# Neural-network predictions for known or invented materials (not simulated directly)

| compound | symmetry | theory | mh [m0] |
|---|---|---|---|
| Ba3Cr2WO9 | P6_3/mmc | ML-r²SCAN+U | 7.7 |